In place of calculations or measurements, all entries below give a machine-learned model's estimate of what the named method would yield. Some random noise has been added.

In this work, the best-site segregation energy (interface minus semiconductor interior) for Si substituting for Ge at an interface site in the V3Ge/Ge(110) stack (remark: an idealized interface) at the ML-estimated r2SCAN level is -0.9 eV.
For the Ru_i defect at the interface that Si(110) forms with Be (remark: an idealized interface), the ML-estimated r2SCAN interface segregation energy (referenced to the dopant inside the semiconductor, negative if the best interface site attracts it) is -2.1 eV.
If ML-estimated r2SCAN is used for the W interstitial at the boundary between SiGe(001) and a film of amorphous Ca0.8Ge0.2O1.2 (remark: an idealized interface; a learned potential made the glass), the resulting bulk-to-interface transfer energy (dopant energy at the best interface site minus that in the semiconductor) is 0.3 eV.
For Te occupying one Si site placed at the LaB6 (relaxed from COD 2104747)-on-Si(111) interface (remark: an idealized interface), the segregation energy per atom (most stable interface position minus a position inside the semiconductor) expected from ML-estimated r2SCAN is about -1.88 eV.
For reference, the ML-estimated r2SCAN segregation energy (minimum dopant energy over interface sites minus its energy within the semiconductor) for a single Zn interstitial in the interfacial region of LaGe/Si(001) (remark: an idealized interface) is about -2.0 eV.
The ML-estimated r2SCAN segregation energy (energy change on moving the dopant from inside the semiconductor to its most stable interface site) for As substituting for Si at the Si(110) face beneath a layer of Ga (remark: an idealized interface) is -0.88 eV.
When the HfRh (relaxed from COD 1522742)/Si(001) interface with a single Au interstitial (remark: an idealized interface) is treated with ML-estimated r2SCAN, the interfacial segregation energy is -2.4 eV.
For interstitial Sc placed at the Fe3Si (D03)-on-SiGe(110) interface (remark: an idealized interface), we find the ML-estimated r2SCAN interface segregation energy (referenced to the dopant inside the semiconductor, negative if the best interface site attracts it) to be -3.2 eV.
In the ML-estimated r2SCAN description of substitutional Al on the Si site at the amorphous Y0.8Al0.2O1.5/Si(001) interface (remark: an idealized interface; a learned potential made the glass), the segregation energy is -0.63 eV.
If you need the interface segregation energy (referenced to the dopant inside the semiconductor, negative if the best interface site attracts it) for the Y/Ge(001) interface with the N_Ge substitutional defect (remark: an idealized interface), ML-estimated r2SCAN gives -4.1 eV.
The ML-estimated r2SCAN value of the interface segregation energy (lowest-energy interface site minus semiconductor bulk site) for Sb at a site normally held by Si at the junction of Ir (fcc) and Si(110) (remark: an idealized interface) is about -0.9 eV.
